Throughout this document, values are a machine-learned model's estimates of what the named functional would produce, not calculations or measurements. Some random noise has been added.

We report the surrogate DFT-HSE06 association energy for neutral pair from neutral constituents (energy cost of separating the pair) for a Ta interstitial defect next to a Nb interstitial defect (Ta_i–Nb_i) in diamond cubic Si as about 1.0 eV.
Using surrogate r²SCAN+rVV10, we find that the relaxed work of separation (cost per unit area of detaching the film, with the impurity on the more favourable face) for a layer of Sn (100) on a substrate of Hf-terminated SrHfO3 (101) with an amount of N equivalent to 0.25 ML sandwiched between them (remark: this method failed a lab check: a work of adhesion's change between two substrates) is about 0.8 J m⁻².
The Eb (neutral defects, positive if bound) for Sc on B's site next to interstitial Cl in cubic BAs (F-43m), according to surrogate DFT-HSE06, is about 3.4 eV.
The table lists the surrogate DFT-HSE06 binding energy (positive if they attract) (between neutral defects) for Mn on Si's site next to Se on Ge's site in zinc-blende SiGe (F-43m, an ordered alloy) as 2.2 eV.
